Estimates, from a fitted model

# ML-estimated room-temperature thermal conductivity [W/(cm K)]; ML-estimated rigidity [GPa]; ML-estimated linear thermal expansion coefficient [10⁻⁶ K⁻¹]
Gd2CrF12 (P-1): 0.0175 18.9 17
Ba6Si3SbPS13: 0.0077 18.7 16
PrAsS4: 0.0152 18.8 13
HoNiP: 0.144 64 12
tribarium dinitride (Ba3N2): 0.0112 13.7 16
K2AgAlCl6: 0.0056 8.4 29
KHo(WO4)2: 0.0289 39.2 10
Co3Fe2Ge3O12 (Ia-3d): 0.0489 71 7.7